Estimates from a network trained on simulations for materials that may not exist

[ML-r2SCAN meta-GGA] a-SiO2/a-HfO2 (oxide layer: 75% Yb + 25% Ca) (remark: a learned potential made the glass; this method failed a lab check; the HfO2 is largely crystalline): threshold shift = -0.439 V
[ML-r2SCAN meta-GGA] a-SiO2/a-HfO2 (oxide layer: 50% Ca + 50% Ge) (remark: a learned potential made the glass; this method failed a lab check; the HfO2 is largely crystalline): threshold shift = -0.467 V
[ML-r2SCAN meta-GGA] a-SiO2/a-HfO2 (oxide layer: 75% In + 25% Mo) (remark: a learned potential made the glass; this method failed a lab check; the HfO2 is largely crystalline): threshold shift = -0.157 V
[ML-r2SCAN meta-GGA] SiO2/HfO2 (amorphous, oxide dipole layer with Be/La = 50/50, Be + La dose: 3.6×10¹⁴ atoms/cm²) (remark: a learned potential made the glass; this method failed a lab check; the HfO2 is largely crystalline): threshold shift = -0.354 V
[ML-r2SCAN meta-GGA] SiO2/HfO2 (amorphous, oxide dipole layer with P/V = 50/50, P + V dose: 10.9×10¹⁴ atoms/cm²) (remark: a learned potential made the glass; this method failed a lab check; the HfO2 is largely crystalline): threshold shift = -0.387 V
[ML-r2SCAN meta-GGA] a-SiO2/a-HfO2 (oxide layer: 75% P + 25% Tl) (remark: a learned potential made the glass; this method failed a lab check; the HfO2 is largely crystalline): threshold shift = -0.810 V
[ML-r2SCAN meta-GGA] amorphous SiO2/HfO2 gate stack with NaO_x dipole layer (remark: a learned potential made the glass; this method failed a lab check; the HfO2 is largely crystalline): threshold shift = -1.634 V
[ML-r2SCAN meta-GGA] amorphous SiO2/HfO2 with an oxide layer of W (remark: a learned potential made the glass; this method failed a lab check; the HfO2 is largely crystalline): threshold shift = -0.222 V
[ML-r2SCAN meta-GGA] a-SiO2/a-HfO2 (oxide layer: 50% Gd + 50% Sc) (remark: a learned potential made the glass; this method failed a lab check; the HfO2 is largely crystalline): threshold shift = -0.297 V
[ML-r2SCAN meta-GGA] amorphous SiO2/HfO2 with an oxide layer of 50% P and 50% Al (remark: a learned potential made the glass; this method failed a lab check; the HfO2 is largely crystalline): threshold shift = -0.110 V
[ML-r2SCAN meta-GGA] amorphous SiO2/HfO2 gate stack with 3.6×10¹⁴ cations/cm² in its TmO_x dipole layer (remark: a learned potential made the glass; this method failed a lab check; the HfO2 is largely crystalline): threshold shift = -0.244 V
[ML-r2SCAN meta-GGA] a-SiO2/a-HfO2 (oxide layer: 75% Yb + 25% Sr) (remark: a learned potential made the glass; this method failed a lab check; the HfO2 is largely crystalline): threshold shift = -0.528 V
[ML-r2SCAN meta-GGA] amorphous SiO2/HfO2 with an oxide layer of 50% Ba and 50% Cs (remark: a learned potential made the glass; this method failed a lab check; the HfO2 is largely crystalline): threshold shift = -1.845 V
[ML-r2SCAN meta-GGA] a-SiO2/a-HfO2 (oxide layer: 75% Th + 25% Tc) (remark: a learned potential made the glass; this method failed a lab check; the HfO2 is largely crystalline): threshold shift = -0.348 V
[ML-r2SCAN meta-GGA] a-SiO2/a-HfO2 (oxide layer: 75% Lu + 25% La) (remark: a learned potential made the glass; this method failed a lab check; the HfO2 is largely crystalline): threshold shift = -0.348 V
[ML-r2SCAN meta-GGA] a-SiO2/a-HfO2 (oxide layer: 75% Na + 25% W) (remark: a learned potential made the glass; this method failed a lab check; the HfO2 is largely crystalline): threshold shift = -1.351 V